Q: What does ML-r²SCAN give for Au solute in Cu at 800 K?
A: The Gibbs free energy of grain boundary segregation is -0.32 eV.

Task: estimate the ML-r²SCAN result for W solute in Pt at 600 K.
Answer: Gibbs free energy of grain boundary segregation -0.03 eV